Machine-learning estimates, not calculations

With ML-estimated HSE06, we obtain for an extra Cu atom between lattice sites adjacent to an interstitial N atom in monoclinic HfO2 a binding energy (Fermi level at the host's own trapped hole's level) of -1.42 eV.

Calculations on a V_Si vacancy paired with a N_i interstitial in silicon with ML-estimated HSE06 yield a binding energy (Fermi level at the conduction band's bottom) of 2.32 eV.